| Formula | Space group | Case | Method | Remark | Result |
|---|---|---|---|---|---|
| orthorhombic Ba₂Zn₁₆Ag | No. 57 | - | ML-DFT-r2SCAN | - | shear modulus 35.1 GPa |
| Sb₃Pt gate on amorphous HfO₂ | - | - | ML-DFT-r2SCAN | a learned potential made the glass | work of separation W_sep without relaxation 0.27 J/m^2 |
| I-42d AgGaS2(101) on F-43m BeSe(110) | - | - | ML-r2SCAN+rVV10 | this method failed a lab check | ideal work of separation (W_sep) 0.46 J/m^2 |
| amorphous P57Al43 oxide | - | - | ML-r2SCAN with HSE06's shift | a learned potential made the glass; this method failed a lab check | predicted Tauc optical gap 7.23 eV |
| rhombohedral MnTi₂GeO₆ | No. 146 | at 300 K | ML-r2SCAN+U | - | κL (isotopically pure) 2.79 W/m-K |
| Fm-3m YSb(100) on P21/c BaO2H2(10-1) | - | - | ML-r2SCAN+rVV10 with HSE06 band edges | this method failed a lab check | φBn 2.27 eV |
| Cs6GdAlAs6O18 | Cc | - | ML-DFT-HSE06 | - | total (electronic + ionic) dielectric constant 8.0 |
| Ca2Cu(AsO4)2 | P-1 | - | ML-DFT-r2SCAN | - | mh* 12.2 m0 |
| monoclinic Cs₆CdGeSb₄ | No. 11 | magnesium incorporated on the antimony sublattice (Mg_Sb), in the growth that favours it most | ML-r2SCAN with HSE06 band edges | further charges may be stable | defect formation enthalpy with the Fermi energy at midgap 1.84 eV |
| amorphous Ga17Te69S14 | - | - | an ML model of a learned potential | - | density (d) 5.24 g/cc |
| trigonal K₂Pb(CO₃)₂ | No. 150 | - | ML-DFT-r2SCAN | without LO-TO splitting | highest Γ-point phonon frequency 1465 cm^-1 |
| Sr2CaAsN | Imma | - | ML-r2SCAN+rVV10 | - | mh* 0.45 m0 |
| rhombohedral Hg₄ZnSe₅ | No. 160 | at 300 K | ML-r2SCAN+rVV10 | - | κL (isotopically pure) 0.49 W/m-K |
| YZr4Ga8PtAu6 | P-4m2 | - | ML-DFT-r2SCAN | - | shear modulus 48.1 GPa |
| Ni₃Sn₄(001) [C2/m] deposited on La₂O₂S(011̄1) [P3̄m1] | - | - | ML-r2SCAN+rVV10 | this method failed a lab check | ideal work of separation (W_sep) 0.83 J/m^2 |
| Rb2BeZrSe4 | Fddd | - | ML-r2SCAN+rVV10 | - | predicted energy gap 2.51 eV |
| monoclinic Mn₂CoC₃ | No. 15 | - | ML-DFT-r2SCAN | - | formation energy 0.17 eV atom⁻¹ |
| tetragonal Y₃O₃TeCl | No. 129 | - | ML-r2SCAN+rVV10 | - | bulk modulus 77 GPa |
| monoclinic KInSb₄ (111̄) | No. 5 | - | an ML model of the study of adsorption in HSE06 (starting from r2SCAN's structures) | - | HSE06 ΔE_ads(S) -0.29 eV |
| W(110) on CaMoO₄(001) (scheelite type) | - | - | ML-r2SCAN+rVV10 with HSE06 band edges | - | φBn 0.67 eV |
| amorphous Ta42Ti31Pb27 oxide | - | - | ML-r2SCAN+rVV10 | a learned potential made the glass | formation energy -2.82 eV atom⁻¹ |
| tetragonal Mn₂FeZnC (201) | No. 123 | - | ML-DFT-r2SCAN | - | surface energy σ 1.91 J/m^2 |
| Y5AuTe4 | I4/m | (110) surface | ML-DFT-r2SCAN | - | surface energy σ 0.62 J/m^2 |
| ZnO/In0.0625Al0.0625Ga0.875N on In0.3125Al0.6875N(0001) | - | - | ML-HSE06 + SOC | this method failed a lab check | barrier height for holes going from the first layer to the second layer 0.03 eV |
| CdS(112̄0) [P6₃mc]/B₂O₃(011̄1) [P3₁21] heterojunction | - | - | ML-r2SCAN+rVV10 with HSE06 band edges | - | barrier height for holes going from the film to the substrate 2.70 eV |
| orthorhombic Cu₂Se₃ | No. 36 | - | ML-DFT-HSE06 | - | predicted energy gap 0.00 eV |
| monoclinic Ge(RhO₃)₂ | No. 14 | - | ML-HSE06+D3 | - | formation energy -1.12 eV atom⁻¹ |
| CdSiN2 | Pna21 | (100) surface | ML-r2SCAN+rVV10 | - | ionization potential (IP) 5.23 eV |
| Re in Cu at 500 K | - | - | ML-DFT-r2SCAN | - | GB segregation free energy -0.26 eV |
| amorphous Lu0.9Hf0.1O1.55 on Si | - | - | ML-r2SCAN with hybrid band edges | a learned potential made the glass; this method failed a lab check | barrier height for electrons going from the semiconductor to the insulator 1.67 eV |
| hexagonal CsTi₃Cr₂Te₇Se₃ | No. 189 | - | ML-DFT-PBEsol | - | shear modulus 11.0 GPa |
| CoCsO3Cl·3H2O | P-1 | (11-1) surface, from the bulk band edges | ML-DFT-HSE06 | - | ionization potential (IP) 6.09 eV |